Every entry in this file is a machine-learned estimate of what the listed functional would return, not a calculated or measured result. Some random noise has been added.

Within ML-estimated r2SCAN, the segregation energy per dopant atom for the F interstitial located at the Si(111)/Ca boundary (remark: an idealized interface) comes to -3.22 eV.
This section concerns interstitial Hf at the buried interface of TiPdGe-covered Si(001) (remark: an idealized interface), whose dopant segregation energy (best interface site relative to the semiconductor interior, negative if the interface is preferred) in ML-estimated r2SCAN is about -1.6 eV.
For interstitial Zn at the interface that Si(001) forms with YSb (remark: an idealized interface), the ML-estimated r2SCAN interface segregation energy is about -2.6 eV.
Based on ML-estimated r2SCAN, the best-site segregation energy for Ti5Si3 on Ge(001) with Zn occupying one Ge site at the interface (remark: an idealized interface) is estimated at -0.7 eV.
According to ML-estimated r2SCAN, the interfacial dopant segregation energy for an extra H atom between lattice sites at the interface of Sc3Si5 on SiGe(001) (remark: an idealized interface) equals about -1.1 eV.
For the segregation energy (minimum dopant energy over interface sites minus its energy within the semiconductor) for the Y3Si5/SiGe(001) heterointerface hosting a single Al interstitial (remark: an idealized interface), the ML-estimated r2SCAN value is about -2.30 eV.
[ML-estimated r2SCAN] The dopant segregation energy (positive if the dopant prefers the semiconductor interior to every interface site) for an interstitial Ag atom placed at the Sc3Si5-on-SiGe(110) interface (remark: an idealized interface) is -2.33 eV.
The ML-estimated r2SCAN segregation energy (minimum dopant energy over interface sites minus its energy within the semiconductor) for an extra Cl atom between lattice sites at the interface that Si(110) forms with Er3Si5 (remark: an idealized interface) is about -5.2 eV.
Applied to the Ag interstitial at the interface of Tl on SiGe(110) (remark: an idealized interface), ML-estimated r2SCAN gives the segregation energy (dopant energy at the best interface site minus that inside the semiconductor) as -2.3 eV.
Note on an interface between a-Ga0.7La0.3O1.5 and Si(001) containing substitutional P on the Si site (remark: an idealized interface; a learned potential made the glass): segregation energy (minimum dopant energy over interface sites minus its energy within the semiconductor) with ML-estimated r2SCAN is about -0.4 eV.
ML-estimated r2SCAN predicts the dopant segregation energy (best interface site relative to the semiconductor interior, negative if the interface is preferred) for S on the Ge sublattice at the Cd (hcp)/Ge(001) interface (remark: an idealized interface) to be -2.29 eV.
The ML-estimated r2SCAN functional places the segregation energy (energy change on moving the dopant from inside the semiconductor to its most stable interface site) for substitutional S where TiCu2Al meets Si(110) (remark: an idealized interface) at about -3.5 eV.
